Surrogate-model predictions

Zinc at an indium site next to a Ni_i interstitial in bixbyite In2O3 (space group Ia-3) was studied in surrogate HSE06, where its association energy for Zn_In(-1) + Ni_i(+2) → Zn_In–Ni_i(+1) equals 1.54 eV.